Predictions of a model fitted to DFT for materials that may not exist (not simulated directly):

Na2KZrSeClF4 (I4mm)
functional: ML-HSE
predicted bandgap energy: 4.80 eV

Rb2NiRh2Se6 (C2/m)
functional: ML-HSE
predicted bandgap energy: 1.13 eV

LiGd2SbS2 (Cmce)
functional: ML-HSE
predicted bandgap energy: 0.49 eV

YOF (P21/c)
functional: ML-GW (G0W0@r2SCAN)
predicted bandgap energy: 7.72 eV

K3MnRh3Se8 (R-3m)
functional: ML-HSE
predicted bandgap energy: 0.90 eV

RbBa3NbO6 (R-3c)
functional: ML-DD-r2SCANH with spin-orbit coupling
predicted bandgap energy: 5.63 eV

BaSr2V6F20 (P21/m)
functional: ML-DD-r2SCANH with spin-orbit coupling
predicted bandgap energy: 2.84 eV

K8Ba4Sr4Cl21F3 (P-1)
functional: ML-HSE
predicted bandgap energy: 6.51 eV

Ba4Ga3AgF20 (R-3m)
functional: ML-HSE
predicted bandgap energy: 2.41 eV

SrRh2P2 (P3221)
functional: ML-GW (G0W0@HSE06)
predicted bandgap energy: 0.48 eV

Na4Pd(PO4)2 (C2/m)
functional: ML-HSE
predicted bandgap energy: 3.87 eV

Cu2AlZn2Pb2CAs8 (P-4)
functional: ML-HSE
predicted bandgap energy: 0.00 eV

Al4HgPbO8 (P21/c)
functional: ML-G0W0 with spin-orbit coupling
predicted bandgap energy: 4.79 eV

CaTiGe2O6 (P21/c)
functional: ML-HSE
predicted bandgap energy: 3.53 eV

TiRh2Co2 (Pmmn)
functional: ML-HSE
predicted bandgap energy: 0.00 eV

FeIrSi2 (Pmma)
functional: ML-HSE
predicted bandgap energy: 0.00 eV

CaScNpO6 (P-31c)
functional: ML-GW (G0W0@r2SCAN)
predicted bandgap energy: 3.35 eV

LaScIn6Sb2W4Se21 (R-3m)
functional: ML-HSE
predicted bandgap energy: 1.03 eV

HfOSe (P213)
functional: ML-HSE
predicted bandgap energy: 3.34 eV

SbAuSnO3 (Pnma)
functional: ML-HSE
predicted bandgap energy: 1.29 eV

Y3SnSe2 (C2/c)
functional: ML-HSE06 with spin-orbit coupling
predicted bandgap energy: 0.00 eV

RbTl2GaF6 (P21/c)
functional: ML-GW (G0W0@HSE06)
predicted bandgap energy: 7.49 eV

CdAlSbS (Pca21)
functional: ML-HSE
predicted bandgap energy: 1.87 eV

CsRbAgBi (P21/m)
functional: ML-HSE
predicted bandgap energy: 1.41 eV

NbVO4 (P2/c)
functional: ML-HSE
predicted bandgap energy: 2.53 eV

Hf7SnSe16 (P1)
functional: ML-HSE
predicted bandgap energy: 0.78 eV

Rb2HgSe2 (C2/m)
functional: ML-HSE
predicted bandgap energy: 2.72 eV

C6H8Cl2N4S2 (P21/c)
functional: ML-HSE
predicted bandgap energy: 3.82 eV

Y2CuAl2 (C2/m)
functional: ML-HSE
predicted bandgap energy: 0.00 eV

CaNiRhF7 (C2/c)
functional: ML-HSE
predicted bandgap energy: 3.88 eV

LaCuSn2Pd (Pnma)
functional: ML-HSE
predicted bandgap energy: 0.00 eV

CsLi2Cu3As2 (R-3m)
functional: ML-HSE
predicted bandgap energy: 0.97 eV